Estimated by a model fitted to DFT

I4/mcm Ta2B(101)/Pm-3m TaIr3(110) was studied in ML-predicted r2SCAN+rVV10, where its work of separation W_sep equals 7.3 J m⁻². Pca21 PtGeSe(010) on Cmc21 Sr2Nb2O7(010) was studied in ML-predicted r2SCAN+rVV10, where its work of separation W_sep equals 0.3 J m⁻². Within ML-predicted r2SCAN+rVV10, Fd-3m Fe3O4(110)/Pm-3m Ti3AlN(110) is found to have a work of separation W_sep of 4.5 J m⁻². Cmcm HfSi2(010)/Fm-3m ScSe(100) was studied in ML-predicted r2SCAN+rVV10, where its work of separation W_sep equals 1.9 J m⁻². Cmcm CaAg(010)/P6_3/mcm Hf5Al3N(0001) was studied in ML-predicted r2SCAN+rVV10, where its work of separation W_sep equals 1.9 J m⁻². Within ML-predicted r2SCAN+rVV10, P4_2/mnm CoGa3(111)/P6/mmm ScB2(10-11) is found to have a work of separation W_sep of 2.6 J m⁻². Pm-3m HfRu(100)/Fd-3m C(110) was studied in ML-predicted r2SCAN+rVV10 (remark: this method failed a lab check: work of separation), where its work of separation W_sep equals 5.4 J m⁻². Within ML-predicted r2SCAN+rVV10, I4_1md TaP(103)/I4_1/a CaZnF4(112) (remark: this method failed a lab check: work of separation) is found to have a work of separation W_sep of 0.7 J m⁻². P4/mbm V3B2(100)/Fm-3m Pd(100) was studied in ML-predicted r2SCAN+rVV10, where its work of separation W_sep equals 5.1 J m⁻². Within ML-predicted r2SCAN+rVV10, Fm-3m YP(100) on P6/mmm SrPd5(0001) is found to have a work of separation W_sep of 2.5 J m⁻². P4/nmm ZrS(001)/F-43m GaAs(100) was studied in ML-predicted r2SCAN+rVV10 (remark: this method failed a lab check: work of separation), where its work of separation W_sep equals 0.4 J m⁻². Within ML-predicted r2SCAN+rVV10, I-4 ZnAl2Se4(100) on F-43m AlP(100) is found to have a work of separation W_sep of 1.2 J m⁻². Within ML-predicted r2SCAN+rVV10, P6_3/mmc Ru(10-10)/R-3m Sb2Te3(0001) (remark: this method failed a lab check: work of separation) is found to have a work of separation W_sep of 2.1 J m⁻². Within ML-predicted r2SCAN+rVV10, Pm-3m ZrIr3(111)/Pnma Ni2Ge(001) is found to have a work of separation W_sep of 4.3 J m⁻². Within ML-predicted r2SCAN+rVV10, P63/mmc VP(10-10) on P63/mmc BaAgP(10-10) (remark: this method failed a lab check: work of separation) is found to have a work of separation W_sep of 1.2 J m⁻². Within ML-predicted r2SCAN+rVV10, Fdd2 PtF4(100)/R-3c IrF3(0001) is found to have a work of separation W_sep of 1.4 J m⁻². Fm-3m Ag(100)/P4/mbm V3B2(201) was studied in ML-predicted r2SCAN+rVV10, where its work of separation W_sep equals 2.8 J m⁻². Pnma BaI2(001)/P4_2/mnm MgF2(101) was studied in ML-predicted r2SCAN+rVV10, where its work of separation W_sep equals 0.5 J m⁻². P-6m2 MoC(10-11)/Fm-3m NdSe(100) was studied in ML-predicted r2SCAN+rVV10, where its work of separation W_sep equals 2.1 J m⁻². Within ML-predicted r2SCAN+rVV10, P6_3/mmc Ru(10-11)/Fm-3m Co(111) is found to have a work of separation W_sep of 5 J m⁻². P-3m1 Ti2O(10-10)/Im-3m Mo(110) was studied in ML-predicted r2SCAN+rVV10, where its work of separation W_sep equals 5.1 J m⁻². Fm-3m Ir(100) on I4/mcm Ir3Si(110) was studied in ML-predicted r2SCAN+rVV10, where its work of separation W_sep equals 6.5 J m⁻². Within ML-predicted r2SCAN+rVV10, Im-3m Fe(100)/Fm-3m PbS(110) (remark: this method failed a lab check: work of separation) is found to have a work of separation W_sep of 1.9 J m⁻². P63/mmc Hf(0001) on Fddd TiGe2(111) was studied in ML-predicted r2SCAN+rVV10, where its work of separation W_sep equals 3.4 J m⁻². Within ML-predicted r2SCAN+rVV10, Pnnm CuSe2(101)/Cmcm BaPd(010) is found to have a work of separation W_sep of 2.6 J m⁻². Within ML-predicted r2SCAN+rVV10, Pm-3m HfIr3(111)/P6_3/mmc Zr(0001) is found to have a work of separation W_sep of 5.3 J m⁻². Ga(010) on LaInO3(100) (orthorhombic perovskite structure) was studied in ML-predicted r2SCAN+rVV10 (remark: this method failed a lab check: a work of adhesion's change between two substrates), where its work of separation W_sep equals 1.5 J m⁻². Within ML-predicted r2SCAN+rVV10, Fd-3m YRh2(111)/Pm-3m YMg(110) is found to have a work of separation W_sep of 2.9 J m⁻². Within ML-predicted r2SCAN+rVV10, P-6m2 MoP(0001)/Pm-3m SrTl(100) is found to have a work of separation W_sep of 2.8 J m⁻². Within ML-predicted r2SCAN+rVV10, Pm-3m Ti3AlN(110)/Fm-3m LaS(100) is found to have a work of separation W_sep of 2 J m⁻². Fm-3m Au(111)/I4/mmm SnF4(001) was studied in ML-predicted r2SCAN+rVV10 (remark: this method failed a lab check: work of separation), where its work of separation W_sep equals 0.3 J m⁻². Cmcm YGe3(010)/Fm-3m K2SnCl6(110) was studied in ML-predicted r2SCAN+rVV10 (remark: this method failed a lab check: work of separation), where its work of separation W_sep equals 1.8 J m⁻².